ML estimates for real and hypothetical materials (not simulated directly)

rhombohedral SrMgAgIn (space group R3m) / ML-r²SCAN / average interband ε₂ between 800 and 2500 nm 26.2
Na4PdS4 (space group I-42m) / ML-r²SCAN / ε1 at 633 nm 1.2
tetragonal C8H9BZnF6P4 (space group P4/nbm) / ML-r2SCAN+rVV10 / hole effective mass along the c axis 3.8 mₑ
orthorhombic InAsO4 (indium arsenate) (space group Cmcm) / ML-r²SCAN / average speed of sound 3.28 km/s